formula & method & interface energy [J/m²] \\
\hline
GdSi/AlN(0001) Schottky contact & ML-r2SCAN & 1.73 \\